crystal & space group & method & hole eff. mass (c direction) [m_e] \\
\hline
RbAgPbF6 (rubidium silver lead fluoride) & P4_2nm, tetragonal & ML-DFT-r2SCAN & 11 \\
B2O3 & R3m, rhombohedral & ML-DFT-r2SCAN & 5 \\
FrZnGaI6 (francium zinc gallium iodide) & Imma, orthorhombic & ML-DFT-r2SCAN & 4 \\
Rb6SeI4 & P4/mnc & ML-r2SCAN+rVV10 & 10 \\
Li2Mn4PoF21 & P3m1 & ML-r2SCAN+U & 18 \\
SrLaNaTe3 (strontium lanthanum sodium telluride) & Cmcm, orthorhombic & ML-r2SCAN+rVV10 & 0.6 \\
Li4Tl3Ag3H2Br12 & P4/nmm, tetragonal & ML-r2SCAN+rVV10 & 2.2 \\
PdHf15O32 (palladium hafnium oxide) & P1, triclinic & ML-DFT-r2SCAN & 7 \\
CdPdF4 & Cmmm & ML-DFT-r2SCAN & 2.6 \\
Sr2Y2Se5 (strontium yttrium selenide) & C2/m, monoclinic & ML-DFT-r2SCAN & 0.6 \\
SrHf4(AsO4)6 & R-3 & ML-DFT-r2SCAN & 17 \\
C8H6CdCl2N4 & Cmcm, orthorhombic & ML-r2SCAN+rVV10 & 1.1 \\
Ra5In2Ga3H25 (radium indium gallium hydride) & P2_1, monoclinic & ML-DFT-r2SCAN & 2.2 \\
BaCaZnTe3 (barium calcium zinc telluride) & Pnma, orthorhombic & ML-r2SCAN+rVV10 & 1.0 \\
BaPt4P6 (barium platinum phosphide) & C2/c, monoclinic & ML-DFT-r2SCAN & 0.4 \\
GaF3 & Cmcm & ML-DFT-r2SCAN & 5 \\
SrNbO2(SnO3)Cl & Pbca, orthorhombic & ML-DFT-r2SCAN & 9 \\
Rb6MoAs2W3 & Pna2_1, orthorhombic & ML-r2SCAN+rVV10 & 2.9 \\
TlBaPS4 & P2_1/m, monoclinic & ML-r2SCAN+rVV10 & 2.1 \\
Sr3Ta6Pt4O26 (strontium tantalum platinum oxide) & P-62m, hexagonal & ML-DFT-r2SCAN & 2.7 \\
Zn5OSe4 & I-4m2 & ML-DFT-r2SCAN & 1.4 \\
Cs7SrBi2B15O30 & R32, rhombohedral & ML-DFT-r2SCAN & 2.3 \\
AsH18C22S2N7Cl2 & Pc & ML-r2SCAN+rVV10 & 3 \\
C10H10AgClN4O4Se & P2_12_12, orthorhombic & ML-r2SCAN+rVV10 & 14 \\